{"formula": "Ca2TaN3", "sg": "C2/c", "case": "(001) surface, from the bulk band edges", "xc": "ML-DFT (r2SCAN)", "ionization energy [eV]": 4.51}
{"formula": "Sr2TiTaO6", "sg": "C2/m", "xc": "ML-r²SCAN+U", "bulk modulus B [GPa]": 178}
{"formula": "LuInRh4", "sg": "F-43m", "case": "(111) surface", "xc": "ML-RPBE", "RPBE-calculated hydrogen adsorption energy ΔE_H* [eV]": -0.60}
{"formula": "ordered Cs₀.₀₆₂₅K₀.₅Rb₀.₄₃₇₅MgP", "sg": "P3m1", "case": "point defect Ge_P", "xc": "ML-DD-RSH-CAM", "remark": "further charges may be stable", "charge-state transition level (+/0) referenced to the VBM [eV]": 0.44}